Surrogate-model predictions

Pm-3m FeNi3(100) on Pm-3m Fe4N(100) by surrogate r²SCAN+rVV10 -> work of separation W_sep 5.83 J/m2
hexagonal AlB2(10-11)/tetragonal TaMoN(001) interface by surrogate r²SCAN+rVV10 -> work of separation W_sep 1.49 J/m2
cubic YZn(100)/hexagonal MgTe(10-10) interface by surrogate r²SCAN+rVV10 (remark: this method failed a lab check: work of separation) -> work of separation W_sep 1.14 J/m2
tetragonal TiAl3(101)/trigonal AgScSe2(10-12) interface by surrogate r²SCAN+rVV10 (remark: this method failed a lab check: work of separation) -> work of separation W_sep 1.74 J/m2
P63/mmc ScTe(10-10) on P-421m BaS3(100) by surrogate r²SCAN+rVV10 (remark: this method failed a lab check: work of separation) -> work of separation W_sep 1.02 J/m2
Pnma SnSe(100) on F-43m ZnTe(110) by surrogate r²SCAN+rVV10 -> work of separation W_sep 0.26 J/m2
P63/mmc CuS(0001) on I4/mmm WSi2(110) by surrogate r²SCAN+rVV10 -> work of separation W_sep 1.92 J/m2
cubic Ag(100)/cubic TmMg(100) interface by surrogate r²SCAN+rVV10 -> work of separation W_sep 2.36 J/m2